| formula | symmetry | system | method | remark | result |
|---|---|---|---|---|---|
| Ba$_2$AmTiO$_6$ | #123 | - | ML-HSE06 hybrid DFT | - | predicted bandgap energy 2.3 eV |
| Ti | #194 | single gallium impurity atom | ML-r2SCAN meta-GGA | - | solution enthalpy referenced to the pure solute element -1.1 eV |
| Tl$_3$Cd$_{14}$BiSe$_7$O$_{10}$ | #10 | oxygen vacancy migration, ion charge: -2, path: the easiest | ML-r2SCAN on a learned potential's paths | - | diffusion barrier 1.0 eV |
| Pmn2$_1$ WTe$_2$(001) deposited on P$\bar{4}$m2 CdZnTe$_2$(112) [zincblende (110)] | - | - | ML-r2SCAN+rVV10 | this method failed a lab check | separation work 0.2 J/m² |
| P6$_3$mc AlN(10$\bar{1}$0)/Pm$\bar{3}$m BaTiO$_3$(100) stack, lattice match 2 | - | - | ML-r2SCAN+rVV10 with HSE06 band edges | - | hole barrier from AlN into BaTiO$_3$ 0.9 eV |
| Pr$_2$AlGe$_6$ (221) | #12 | - | ML-r2SCAN meta-GGA | - | r²SCAN adsorption energy of H -0.3 eV |
| Ru3TcSi4 | Im-3m | (310) surface | ML-DFT (PBEsol) | - | vacuum work function 4.7 eV |
| La$_2$Ag | #139 | - | ML-r2SCAN meta-GGA | without LO-TO splitting | maximum zone-center phonon frequency (no LO-TO splitting) 116 cm-1 |
| Cd$_3$SiO$_5$ | #129 | selenium atom occupying a silicon lattice site (SeSi) | ML-DD-RSH-CAM | further charges may be stable | ε(+/0) − E$_v$ 2.9 eV |
| Ba$_6$Na$_4$La$_6$Zr$_5$O$_{27}$ | #5 | at 300 K | ML-r2SCAN meta-GGA | - | lattice thermal conductivity κ$_{pure}$ of isotopically pure material 1.7 W/(m·K) |
| P6$_3$/mmc Ru(10$\bar{1}$0)/Ibam Ba$_2$ZnSb$_2$(011) Schottky contact | - | - | ML-r2SCAN+rVV10 with HSE06 band edges | this method failed a lab check | electron Schottky barrier 0.3 eV |
| Ga$_2$HfO$_5$ (061) | #63 | - | ML-r2SCAN meta-GGA | - | valence band maximum below the vacuum level 7.0 eV |
| Ir$_3$Si$_2$ | #164 | - | ML-r2SCAN meta-GGA | - | G-modulus 122 GPa |
| BSb$_3$O$_6$N$_2$ | #5 | - | ML-r2SCAN meta-GGA | - | G-modulus 22 GPa |
| junction between YInO$_3$ and LaAlO$_3$ on LaScO$_3$(001) | - | - | an ML model of a dielectric-dependent hybrid + spin-orbit coupling | this method failed a lab check | electron barrier from YInO$_3$ into LaAlO$_3$ 0.4 eV |
| LiCo6Pd6 | P6/mmm | - | ML-r2SCAN meta-GGA | - | predicted bandgap energy 0.0 eV |